Values estimated by a neural network for materials that may not exist:

| formula | space group | functional | bulk modulus [GPa] |
|---|---|---|---|
| NbGa14Te7Ir2S8 | C2 | ML-r²SCAN+rVV10 | 48 |
| tetragonal Be2GeSb2Te | No. 119 | ML-r²SCAN+rVV10 | 61 |
| monoclinic AlSi6P | No. 5 | ML-r²SCAN | 92 |
| trigonal Zr8Ge2C7 | No. 164 | ML-r²SCAN | 193 |